GeSb4Po7 in P-3m1, trigonal by ML-r2SCAN+rVV10 => volume 33.6 Å³/atom
NaTbNiO3 in Cmcm by ML-r2SCAN+U => volume 13.2 Å³/atom
Y2Ge5Bi in I4mm by ML-DFT (r2SCAN) => volume 22.4 Å³/atom
LiMgN in R3m by ML-DFT (r2SCAN) => volume 10.5 Å³/atom
CsK4USe4O in P63mc by ML-DFT (r2SCAN) => volume 32.9 Å³/atom
Cd3BeSe4 in P-43m, cubic by ML-r2SCAN+rVV10 => volume 25.2 Å³/atom
FePdS2 in Cmc21, orthorhombic by ML-DFT (LDA) => volume 15.6 Å³/atom
Y2In in Cmcm by ML-DFT (r2SCAN) => volume 28.6 Å³/atom